A machine-learned model estimated all of the following values to approximate the stated functional; they are not calculations or measurements. Some random noise has been added.

The table lists the estimated HSE06 neutral-pair binding energy for a vacancy on the Si sublattice and an interstitial Li atom in adjacent positions in the SiC (F-43m) lattice as 4.60 eV.
Q: What is the estimated HSE06 neutral binding energy (referenced to the two isolated neutral defects, positive if pairing is favoured) for the Hf adatom immediately neighbouring a single Co adatom in monolayer MoS2? A: 3.1 eV.
If you need the binding energy (neutral pair relative to its separate neutral parts, positive if bound) for the Cu interstitial and a single Re atom replacing Si on neighbouring sites in 4H-SiC, estimated HSE06 gives about 2.40 eV.
Within the estimated HSE06 approximation, the neutral-pair binding energy for In2O3 (Ia-3) containing Ta at an interstitial site and the Ta interstitial as nearest neighbours takes the value 0.2 eV.
Our estimated HSE06 estimate of the pairwise binding energy for a pair of adjacent defects in zinc-blende BAs comprising an extra Hf atom between lattice sites and the O-on-As substitution (remark: all defects neutral) is 3.63 eV.
At the estimated HSE06 level, the neutral-pair binding energy for a complex of vanadium on the Al sublattice and an interstitial Ti atom at nearest-neighbour separation in rhombohedral LaAlO3 is 1.5 eV.
Estimated HSE06 predicts the defect binding energy (pair and separate parts all uncharged, positive means bound) for a single Cl atom replacing O and an extra W atom between lattice sites in adjacent positions in the rutile SnO2 lattice to be -0.8 eV.
The estimated HSE06 result for the defect-pair binding energy of the B_i defect and an interstitial Ta atom in adjacent positions in the Sc2O3 (Ia-3) lattice (remark: all defects neutral) is 0.98 eV.
If estimated HSE06 is used for the first-neighbour pair formed by one Co atom adsorbed on the sheet and Al substituting for Te in monolayer MoTe2 (remark: all defects neutral), the resulting pairwise binding energy is 1.1 eV.
The neutral-pair binding energy (positive when the pair is more stable than its separate neutral parts) for a vacancy on the Sb sublattice immediately neighbouring Pt at an interstitial site in zinc-blende GaSb, according to estimated HSE06, is 3.1 eV.
